formula, space group, system, theory, remark, result
monoclinic LiScSe2, P2/m, -, ML-r2SCAN+rVV10, -, B_0 50.1 GPa
trigonal BaSrCu12O8, P3_121, -, ML-HSE06, -, predicted VBM–CBM gap 2.48 eV
trigonal LaCuSe2, P3m1, Se-on-Cu antisite, ML-r2SCAN with HSE06 band edges, further charges may be stable, (0/−) thermodynamic transition level above the valence band edge 0.68 eV
tetragonal Ga2UO6, P4_2/mnm, -, ML-r2SCAN+U+rVV10, -, ΔE_f -2.58 eV/atom